Estimates for ideal, clean interfaces

According to ML-r2SCAN+rVV10, the Pt3Sn(111)/fluorite-type SrF2(110) interface (remark: this method failed a lab check: a work of adhesion's change between two substrates) has a work of separation of 0.51 J/m².